# Estimates from a network trained on simulations for known or invented materials (not simulated directly)

[ML-r2SCAN meta-GGA] hexagonal SnZn8Nb4Eu6As10 (P-6m2, #187): bare plasma frequency ω_pl = 1.3 eV
[ML-r2SCAN+rVV10] trigonal InU4Si6C (P-3m1, #164), (01-11) slab: E_surf = 1.5 J m⁻²
[ML-r2SCAN+rVV10] rhombohedral BaP2TeS8 (R-3, #148), (11-20) slab: E_surf = 0.3 J m⁻²
[ML-HSE06 hybrid DFT] orthorhombic BeSr3Si2 (Ibam, #72), Sr(i) (remark: further charges may be stable): transition level ε(0/+1) measured from the VBM = 0.5 eV